Estimated by a model fitted to DFT

{"formula": "Ni2B(110) on Cr(111)", "xc": "ML-predicted r²SCAN+rVV10", "interface separation energy [J/m²]": 5.59}